ML-HSE06 + SOC predicts that a CdS₀.₃₇₅Se₀.₅₆₂₅Te₀.₀₆₂₅/MgTe heterostructure on MgS₀.₂₅Te₀.₇₅(001) (remark: this method failed a lab check) has an E_c(MgTe) - E_c(CdS₀.₃₇₅Se₀.₅₆₂₅Te₀.₀₆₂₅) of 1.72 eV.